The room-temperature ML-estimated bulk modulus in PtIn3 is 110 GPa.

The ML-estimated bulk modulus of MnPO3 is roughly 99 GPa.

Exercise 4. Use the fact that the ML-estimated bulk modulus of NaLaP2H4CSe7 (P21/c, no. 14) is 20 GPa.

> what's the room-temperature ML-estimated compression modulus of W3Ge?
240 GPa